Estimated by a model fitted to DFT

Q: What does surrogate r²SCAN+rVV10 give for the orthorhombic ZrSi(010)/orthorhombic NaAlF4(010) interface (remark: this method failed a lab check: work of separation)?
A: The ideal work of separation is 0.25 J/m2.

Q: What does surrogate r²SCAN+rVV10 give for the cubic YNiSb(110)/tetragonal CdZnTe2(100) [zincblende (110)] interface?
A: The ideal work of separation is 1.57 J/m2.

Q: What does surrogate r²SCAN+rVV10 give for the hexagonal MoN(11-20)/cubic HfIr3(111) interface?
A: The ideal work of separation is 4.55 J/m2.

Q: What does surrogate r²SCAN+rVV10 give for Pnnm Zr2Se(010) on P63/mmc Mg(0001)?
A: The ideal work of separation is 1.61 J/m2.

Q: What does surrogate r²SCAN+rVV10 give for the hexagonal TaB2(10-11)/cubic Ir(111) interface?
A: The ideal work of separation is 4.08 J/m2.

Task: estimate the surrogate r²SCAN+rVV10 result for the orthorhombic NiGe(001)/tetragonal MnIr(110) interface.
Answer: ideal work of separation 3.46 J/m2

Task: estimate the surrogate r²SCAN+rVV10 result for P63/mmc Re(0001) on Im-3m Li(110).
Answer: ideal work of separation 2.45 J/m2

Task: estimate the surrogate r²SCAN+rVV10 result for the tetragonal HfO2(100)/tetragonal K2PdCl4(201) interface.
Answer: ideal work of separation 0.56 J/m2

Task: estimate the surrogate r²SCAN+rVV10 result for the orthorhombic BaCu2S2(100)/hexagonal CdBr2(0001) [4H polytype] interface.
Answer: ideal work of separation 0.47 J/m2

Task: estimate the surrogate r²SCAN+rVV10 result for the tetragonal Co2B(110)/cubic Pt(100) interface.
Answer: ideal work of separation 4.73 J/m2

Task: estimate the surrogate r²SCAN+rVV10 result for Pd(111) on HfC(001) (rock salt structure) (remark: this method has passed no lab check, and failed one on pairs that react).
Answer: ideal work of separation 3.19 J/m2

Q: What does surrogate r²SCAN+rVV10 give for the tetragonal BaNb4O6(001)/tetragonal Ba2CaWO6(001) interface (remark: this method failed a lab check: work of separation)?
A: The ideal work of separation is 2.66 J/m2.

Task: estimate the surrogate r²SCAN+rVV10 result for the cubic SmRh(111)/tetragonal BaNb7O9(001) interface.
Answer: ideal work of separation 2.42 J/m2

Q: What does surrogate r²SCAN+rVV10 give for the tetragonal TbVO4(110)/orthorhombic RuAs2(010) interface?
A: The ideal work of separation is 0.95 J/m2.

Task: estimate the surrogate r²SCAN+rVV10 result for the cubic Yb(111)/rhombohedral GeSb2Te4(0001) interface (remark: this method failed a lab check: work of separation).
Answer: ideal work of separation 1.39 J/m2

Task: estimate the surrogate r²SCAN+rVV10 result for Ag(001) on top of B-terminated ScB2(11−21) (remark: this method has passed no lab check, and failed one on pairs that react).
Answer: ideal work of separation 2.22 J/m2